ML-r²SCAN gives Ca2O8Si2Ti (P4bm) a tensile modulus of 121 GPa.
ML-r²SCAN gives Cu5Fe4Pt (P4/mmm) a tensile modulus of 160 GPa.
ML-r2SCAN+U predicts that Cu11NbO20Y4 (Pm) has a tensile modulus of 136 GPa.
ML-r²SCAN gives C5Ta5Zr2 (I4/mmm) a tensile modulus of 392 GPa.
ML-r²SCAN gives Hf5Mo4Al (P4/mmm) a tensile modulus of 149 GPa.
ML-r²SCAN predicts that MnNa3S3 (P-1) has a tensile modulus of 35 GPa.
ML-r²SCAN gives AgPd3 (I4/mmm) a tensile modulus of 132 GPa.
ML-r²SCAN gives Fe2In2Ir5Tb4V (P21/m) a tensile modulus of 121 GPa.
ML-r2SCAN+U+rVV10 gives Cl12Cs4Se2V (C2/m) a tensile modulus of 19 GPa.
ML-r2SCAN+rVV10 gives GeLa2SrTe2 (P-3m1) a tensile modulus of 74 GPa.
ML-r²SCAN predicts that YNiAgAl5 (Imm2) has a tensile modulus of 150 GPa.
ML-r²SCAN gives Ge12MoSn3 (P4/mmm) a tensile modulus of 98 GPa.